Estimates, from a fitted model

# ML-estimated static relative permittivity
Nd0.3Dy0.7H2ClO2 | 10.8
Ca12NdAlSn2O19 | 14.3
BaTi4Cu3O12 | 119
orthorhombic TbTiNbSe$_{6}$ (#62) | 29.4
EuH$_{3}$BiSO$_{7}$ | 12.0
orthorhombic CuSeWO$_{6}$ (#18) | 12.2
Sr$_{3}$YNb$_{3}$O$_{12}$ | 35.4
Sr2LiClO6 | 12.4
Ba$_{2}$NdCdP$_{3}$ | 24.3
RbSiBO4 | 5.7
CaMnI$_{6}$ | 6.7
La$_{0.375}$Li$_{0.375}$Sr$_{0.25}$TiO$_{2.91}$H$_{0.09}$ | 102
MgNiO$_{2}$ | 9.9
monoclinic Sr$_{4}$NdB$_{3}$O$_{10}$ (#8) | 11.0
Sr$_{4}$GdAl$_{3}$O$_{10}$ | 12.3
TbFeS$_{3}$ | 20.7
SmAsS4 (C2/c) | 11.6
monoclinic Ca$_{2}$MgCr$_{0.15}$W$_{0.85}$O$_{6}$ (#14) | 18.2
Ni$_{0.86}$Cu$_{0.066}$Co$_{0.044}$Dy$_{0.99}$As$_{1.02}$O$_{5}$ | 10.2
CoTiS$_{3}$ | 28.5
CsTbNb$_{2}$O$_{7}$ | 53
Mn$_{3}$SeO$_{6}$ | 11.0
Sr$_{9}$Zn$_{3}$Ge$_{6}$Ru$_{2}$O$_{28}$ | 12.5
Na$_{4}$Hf$_{2}$Si$_{3}$O$_{12}$ | 9.7
K$_{2}$RbPO$_{4}$ | 7.1
Lu2CuO4 | 16.1
MnAgF₃ | 9.8
CsPrO$_{2}$ | 18.3
orthorhombic SrPtO$_{3}$ (#62) | 13.9
Ba$_{2}$NiSi$_{2}$O$_{7}$ | 8.8
TiAlRuO$_{6}$ | 29.8
SrHf$_{0.78}$Ti$_{0.22}$O$_{3}$ | 41.2